Output of a DFT surrogate for known or invented materials (not simulated directly).

Compound	Space group	System	Functional	Remark	Result
amorphous As59Al41 oxynitride with 7% N	-	-	an ML model of a learned potential	-	ρ_mass 3.45 g/cm³
LaPt5Sb	R-3, no. 148	Pt_La + La_Pt antisite pair, charge: 0	ML-r2SCAN meta-GGA	-	formation energy of a close antisite pair 3.78 eV
In3Ti/amorphous SiO2	-	-	ML-r2SCAN meta-GGA	a learned potential made the glass	W_sep (unrelaxed) 0.12 J m-2
CaNi6Zn4	P-6m2, no. 187	-	ML-r2SCAN meta-GGA	-	ρ(300 K) 14.5 micro-ohm cm
YSc3V4O16	Cmcm	at 300 K	ML-r2SCAN meta-GGA	-	phonon thermal conductivity of the isotopically pure crystal 4.9 W/mK
Sr2Sb2Sn2O9	P21/c	(11-1) surface	ML-r2SCAN meta-GGA	-	ionization energy 5.18 eV
amorphous Nb–Ga–W–O (18.6 at.% Nb, 9.9 at.% Ga, 2.5 at.% W and 68.9 at.% O)	-	-	ML-r2SCAN+rVV10	a learned potential made the glass	mass density ρ_m 4.47 g/cm³
Ba2Sr3Ca10W5O30	C2221	-	ML-HSE06 hybrid DFT	-	high-frequency dielectric constant 3.76
InTi/amorphous Al2O3, interfacial oxygen 2 nm⁻²	-	-	ML-r2SCAN meta-GGA	a learned potential made the glass	W_sep (unrelaxed) 1.77 J m-2
Cs2Rb2Li2BiSbF12	P-1, no. 2	-	ML-r2SCAN meta-GGA	-	electron band mass 2.59 m₀
VP4O12 (11-1) surface	C2/c, no. 15	-	ML-r2SCAN meta-GGA	-	ionization energy 8.23 eV
Zr2Ga on GaSb(110)	-	-	ML-r2SCAN meta-GGA	-	interfacial energy 0.34 J m-2
amorphous Zn–Sn–Si–O (33.3 at.% Zn, 9.3 at.% Sn, 1.8 at.% Si and 55.6 at.% O)	-	-	ML-r2SCAN+rVV10	a learned potential made the glass	energy of formation from the elements -1.69 eV atom⁻¹
SrTa2NbCd2Ag3O12 (010) surface	C2/m, no. 12	from the bulk band edges	ML-HSE06 hybrid DFT	-	ionization energy 6.28 eV
K2CrO4	Pnma	-	ML-r2SCAN meta-GGA	without LO-TO splitting	highest-frequency Γ mode without LO–TO splitting 965 cm^-1
Na2Ge2O5	P21/c, no. 14	-	ML-r2SCAN meta-GGA	-	shear modulus of elasticity 28.2 GPa
Tb3CuSnS7	P63, no. 173	substitutional Rh impurity at the Sn site (Rh_Sn), at the defect's most favorable μ limit	ML-r2SCAN with HSE06 band edges	further charges may be stable	ΔH_f (E_F = E_VBM + E_g/2) 1.83 eV
MgS/In0.25Al0.375Ga0.375P heterostructure on a (001) GaAs substrate	-	-	ML-HSE06 + spin-orbit coupling	this method failed a lab check	conduction band offset ΔE_c (positive if lower in the first layer) -0.38 eV
amorphous Y48Hf41Si11 oxide	-	-	ML-r2SCAN+rVV10	a learned potential made the glass	energy of formation from the elements -3.72 eV atom⁻¹
amorphous Hf–Al–O–N (29.8 at.% Hf, 4.9 at.% Al, 62 at.% O and 3.3 at.% N)	-	-	ML-r2SCAN+rVV10	a learned potential made the glass	energy of formation from the elements -3.56 eV atom⁻¹
Zr5AuSn3	P63/mcm, no. 193	Au_Sn + Sn_Au antisite pair, charge: 0	ML-r2SCAN meta-GGA	-	formation energy of a close antisite pair 1.13 eV
amorphous Si<sub>30</sub>Sb<sub>6</sub>Te<sub>64</sub>	-	-	ML-r2SCAN with HSE06's shift	a learned potential made the glass; this method failed a lab check	estimated Tauc gap 1.09 eV
ZnNiTiO4	Imma	Al on Ti's site	ML-r2SCAN with HSE06 band edges	further charges may be stable	(1-/0) thermodynamic transition level above the valence band edge 0.51 eV
Sc2CSe (10-17) surface	R-3m, no. 166	-	ML-r2SCAN+rVV10	-	γ_surf 1.25 J m-2